| Crystal | Space group | Functional | Estimated energy band gap [eV] |
|---|---|---|---|
| Bi3CoSi4Te8Ti8 | Imma, orthorhombic | ML-HSE06 | 0.00 |
| Cl4InLi | C2/m, monoclinic | ML-HSE06 | 4.50 |
| PtSe7TeV2Zr | R-3m, rhombohedral | ML-HSE06 | 0.00 |
| Cs3Na2O18Ti8 | C2/m, monoclinic | ML-HSE06 | 0.16 |
| AlF2LuO2 | C2/c, monoclinic | ML-DD-r2SCANH with spin-orbit coupling | 9.08 |
| ClHSTl2 | P4/nmm, tetragonal | ML-HSE06 | 2.12 |
| In2Al3O6N | Imm2 | ML-HSE06 | 3.33 |
| B2Ba2NiO12W2 | R-3m, rhombohedral | ML-HSE06 | 4.65 |